Estimated by a model fitted to DFT

* tetragonal Nb4N5(100)/hexagonal Zr(10-10) interface: ML-predicted r2SCAN+rVV10 work of separation 3.8 J/m²
* I4/mcm Zr2Si(001) on I4/m Ta4N5(001): ML-predicted r2SCAN+rVV10 work of separation 3.8 J/m²
* orthorhombic Pd7Se4(100)/orthorhombic CaTiO3(010) interface: ML-predicted r2SCAN+rVV10 (remark: this method failed a lab check: work of separation) work of separation 1.05 J/m²
* La(001) on VSi2(0001) (C40 structure): ML-predicted r2SCAN+rVV10 (remark: this method has passed no lab check, and failed one on pairs that react) work of separation 2.59 J/m²
* cubic K2Pt(111)/orthorhombic LaGaO3(110) interface: ML-predicted r2SCAN+rVV10 work of separation 1.06 J/m²
* monoclinic ZnWO4(110)/tetragonal Cs2HgO2(001) interface: ML-predicted r2SCAN+rVV10 work of separation 0.51 J/m²
* Pd(001)/BeO(11−20): ML-predicted r2SCAN+rVV10 (remark: this method failed a lab check: a work of adhesion's change between two substrates) work of separation 0.87 J/m²
* hexagonal NiAs(10-11)/tetragonal NbAs(103) interface: ML-predicted r2SCAN+rVV10 work of separation 1.92 J/m²
* orthorhombic PtSi(101)/tetragonal BaSe3(101) interface: ML-predicted r2SCAN+rVV10 (remark: this method failed a lab check: work of separation) work of separation 1.17 J/m²
* tetragonal Mo5Si3(110)/cubic CsCl(110) interface: ML-predicted r2SCAN+rVV10 (remark: this method failed a lab check: work of separation) work of separation 0.6 J/m²
* monoclinic NbAs2(10-1)/fcc Ni(111) interface: ML-predicted r2SCAN+rVV10 work of separation 2.79 J/m²
* Sn(100)/C-ended Ti3AlC(001): ML-predicted r2SCAN+rVV10 (remark: this method has passed no lab check, and failed one on pairs that react) work of separation 2.14 J/m²